Surrogate-model predictions

CuAl(11-2) [C2/m] covered by SrGa4(103) [I4/mmm] by ML-r2SCAN+rVV10 -> work of interfacial separation 1.9 J/m²
LaBi(100) [Fm-3m] covered by VB(010) [Cmcm] by ML-r2SCAN+rVV10 -> work of interfacial separation 2.13 J/m²
Si3Ge(110) [P-4m2] [diamond structure (100)] covered by Cu2ZnSnS4(100) [I-4] by ML-r2SCAN+rVV10 -> work of interfacial separation 1.32 J/m²
Pd2B(101) [Pnnm] covered by Ni(100) [Fm-3m] by ML-r2SCAN+rVV10 -> work of interfacial separation 4.04 J/m²